Hf7Cu7Ru8Pt6 (Imm2) was studied in ML-r2SCAN meta-GGA, where its 650 nm reflectance equals 57 %.

HfGaNi4 (R3m) was studied in ML-r2SCAN meta-GGA, where its stiffness matrix element C13 equals 128 GPa.

Within ML-r2SCAN meta-GGA, ScTi3Ni4 (R-3m) is found to have a lowest free-carrier plasma energy of 2.4 eV.

Within ML-r2SCAN meta-GGA, MgAu2In (Fm-3m) is found to have a ρ0λ product of 10 ×10⁻¹⁶ Ω m².

Within ML-r2SCAN meta-GGA, BaPtAu11 (C2/m) is found to have a stiffness matrix element C11 of 158 GPa.

Within ML-r2SCAN+rVV10, V6ZnSi (Pm-3) is found to have a magnetic moment per atom of 0.01 μB/atom.

A H_i center in Bi2Ga4O9 (Pbam) (at the allowed chemical potentials that minimize its formation energy) was studied in ML-r2SCAN with HSE06 band edges (remark: further charges may be stable), where its charge-state +1 formation energy (EF at the VB maximum) equals -1.6 eV.

Ca2ZnSi2O7 (P21/c) was studied in ML-r2SCAN shifted to the HSE06 gap, where its photon energy at which the direct absorption coefficient reaches 10 μm⁻¹ equals 7.3 eV.

Within ML-r2SCAN+rVV10 and r2SCAN, Mg2P2Te6 (R-3) is found to have a wavenumber ν̃ of the most intense IR line of 333 cm⁻¹.

Co3Se4O10F2 (P-6m2) was studied in ML-r2SCAN+U, where its phonon free energy Fph(200 K) equals 49 meV per atom.

Within ML-r2SCAN+rVV10, KNa3MgSb2Te6 (P21/m) is found to have a slope of Eg versus pressure of -4 meV/GPa.

MgCdZn2Se4 (I-42m) (temp. 300 K) was studied in ML-r2SCAN+rVV10, where its upper cut-off frequency enclosing 50% of the integrated spectral thermal conductivity κ(ω) equals 33 cm⁻¹.